Within ML-r2SCAN, a Rh2Ga2V5Sm(112) slab (space group P4mm) is found to have an electron work function of 3.9 eV.

Within ML-r2SCAN, an Ag8Ga7Mg2Sb4(110) slab (space group Pnma) is found to have an electron work function of 4.3 eV.